All values below are estimates from a machine-learned model of what the named method would give, not calculations or measurements. Some random noise has been added.

Our ML-estimated HSE06 estimate of the pairing energy (isolated neutral defects minus neutral pair, positive if bound) for Si containing Ru occupying one Si site and interstitial Pt as nearest neighbours is 1.5 eV.
The short answer is that the ML-estimated HSE06 pair binding energy (energy of the isolated neutral defects minus that of the neutral pair) for a pair of adjacent defects in rutile TiO2 comprising the Al interstitial and a single Fe atom replacing Ti is about 3.78 eV.
The ML-estimated HSE06 number for the neutral complex binding energy of AlAs with the Si_As substitutional defect sitting right next to the Mn_Al substitutional defect is 1.1 eV.
For the binding energy for cuprite Cu2O containing Mo at an interstitial site and Sb on the O sublattice as nearest neighbours (remark: all defects neutral), the ML-estimated HSE06 value is 1.7 eV.
For an interstitial vanadium atom and one Pt atom in place of a host Si atom on neighbouring sites in SiGe (F-43m), the neutral complex binding energy at the ML-estimated HSE06 level of theory is 2.02 eV.
In the ML-estimated HSE06 description of the vacancy-centred Te3BeV cluster in silicon, the total association energy (energy released when the vacancy and all dopants come together, all species neutral) is about 10.50 eV.
For reference, the ML-estimated HSE06 trap binding energy (last interstitial only, all species neutral, positive if trapped) for an interstitial N atom held at a vacancy whose nearest neighbours include two Te in germanium is 1.8 eV.
Note that the ML-estimated HSE06 neutral binding energy (referenced to the two isolated neutral defects, positive if pairing is favoured) for Fe occupying one Si site as a nearest neighbour of Cl occupying one Si site in silicon is about 2.09 eV.
Going by ML-estimated HSE06, the capture energy (drop in energy on adding one neutral interstitial to the neutral cluster) for Mn at an interstitial site added to a vacancy decorated with three Bi on adjacent substitutional sites in Ge should be 1.51 eV.
